Estimates, from a fitted model

Columns: ML-estimated θ_D [kelvins]; ML-estimated bulk modulus [GPa]; ML-estimated energy of formation [eV per atom]; ML-estimated highest phonon frequency [cm⁻¹]; ML-estimated volume per atom [Å³/atom]
TmP6V6 | 542 152 -0.94 442 14.1
Cs2NiS (P63/mmc) | 128 17.6 -0.79 333 34
Ta0.9Ti0.1B | 596 296 -0.84 722 11.2
LaFe2Cu2Mo2O4 | 366 150 -1.37 555 12.8
NaSn2Bi2 | 142 37.6 -0.18 151 31
Ti(WO4)2 | 336 79 -2.46 1040 16.6
Co0.28Zr0.72 | 278 103 -0.26 226 19.5
La0.05Ce0.95IrIn | 196 105 -0.73 199 22
P2PdTb | 326 114 -1.08 363 17.7
CrGaFe0.8Co1.2 | 414 182 -0.14 259 12.1
Ni6BMo6 | 501 285 -0.16 449 12.4
SiNiO3 | 663 141 -2.38 1001 10.1
Pd0.1Rh0.9 | 440 252 0.01 241 13.9
Sr2CuTe0.84W0.16O6 | 394 129 -2.22 777 12.5
Mn2C2O7 | 484 86 -1.77 1541 10.3
V0.23Nb0.77 | 275 161 -0.02 245 17.2
As2CePt2 | 228 119 -0.97 236 18.9
Lu0.7Sc0.3MnSi | 365 111 -0.64 367 17.1
Mg5Rh4P10 (P4/mbm) | 405 104 -0.67 429 16.2
HfIr2 | 290 272 -0.72 227 16.3
LaTa2Sb2 (P4/nmm) | 215 95 -0.58 207 24
Nb3CrYb6 | 159 50.0 0.04 218 26
FeBiSn | 215 70 0.04 189 22
LuSePb | 169 60 -1.20 169 26